junction between CdTe and Al₀.₄₃₇₅Ga₀.₅₆₂₅As on ZnTe(001) by ML-HSE06+SOC (remark: this method failed a lab check) → valence band discontinuity ΔEv (positive if higher in the first layer) 0.08 eV
junction between AlAs₀.₃₇₅Sb₀.₆₂₅ and In₀.₆₈₇₅Al₀.₃₁₂₅Sb on InP(001) by ML-HSE06+SOC (remark: this method failed a lab check) → valence band discontinuity ΔEv (positive if higher in the first layer) -0.84 eV
junction between AlAs₀.₃₇₅P₀.₆₂₅ and Ge on Si(001) by ML-HSE06+SOC (remark: this method failed a lab check) → valence band discontinuity ΔEv (positive if higher in the first layer) -1.58 eV
junction between GaAs and In₀.₃₇₅Al₀.₆₂₅As on GaAs(110) by ML-HSE06+SOC (remark: this method failed a lab check) → valence band discontinuity ΔEv (positive if higher in the first layer) 0.14 eV
junction between ZnSe₀.₆₈₇₅Te₀.₃₁₂₅ and GaAs₀.₃₁₂₅P₀.₆₈₇₅ on GaP(110) by ML-HSE06+SOC (remark: this method failed a lab check) → valence band discontinuity ΔEv (positive if higher in the first layer) 0.13 eV
junction between AlAs₀.₅₆₂₅P₀.₄₃₇₅ and GaAs₀.₉₃₇₅P₀.₀₆₂₅ on GaAs(001) by ML-HSE06+SOC (remark: this method failed a lab check) → valence band discontinuity ΔEv (positive if higher in the first layer) -0.72 eV
junction between GaAs₀.₅P₀.₄₃₇₅Sb₀.₀₆₂₅ and In₀.₆₂₅Al₀.₃₇₅As₀.₁₈₇₅P₀.₈₁₂₅ on GaAs(001) by ML-HSE06+SOC (remark: this method failed a lab check) → valence band discontinuity ΔEv (positive if higher in the first layer) 0.42 eV
GaAs/Al0.3125Ga0.6875As0.6875P0.3125 on GaAs(001) by ML-HSE06+SOC (remark: this method failed a lab check) → valence band discontinuity ΔEv (positive if higher in the first layer) 0.28 eV
junction between Al₀.₀₆₂₅Ga₀.₉₃₇₅As₀.₅₆₂₅Sb₀.₄₃₇₅ and GaAs₀.₅Sb₀.₅ on In₀.₀₆₂₅Ga₀.₉₃₇₅As(001) by ML-HSE06+SOC (remark: this method failed a lab check) → valence band discontinuity ΔEv (positive if higher in the first layer) -0.08 eV
junction between Al₀.₄₃₇₅Ga₀.₅₆₂₅As and ZnSe₀.₈₇₅Te₀.₁₂₅ on GaAs(001) by ML-HSE06+SOC (remark: this method failed a lab check) → valence band discontinuity ΔEv (positive if higher in the first layer) 0.45 eV
junction between In₀.₅₆₂₅Ga₀.₄₃₇₅Sb and GaAs₀.₄₃₇₅Sb₀.₅₆₂₅ on GaP(001) by ML-HSE06+SOC (remark: this method failed a lab check) → valence band discontinuity ΔEv (positive if higher in the first layer) 0.61 eV
junction between Ge and Al₀.₃₁₂₅Ga₀.₆₈₇₅As on AlAs₀.₇₅Sb₀.₂₅(001) by ML-HSE06+SOC (remark: this method failed a lab check) → valence band discontinuity ΔEv (positive if higher in the first layer) 0.73 eV